Surrogate-model predictions (not calculations):

compound; space group; functional; electronic permittivity
triclinic Rb2Zr3O6(O2); P-1; ML-HSE06; 3.08
trigonal ordered Sn0.2Ge0.8Te0.8Se0.2; P-3m1; ML-r2SCAN and r2SCAN+rVV10; 31.7
CaB2O4; Pbcn; ML-HSE06; 2.63
SrZrSi2O7; C2; ML-HSE06; 3.04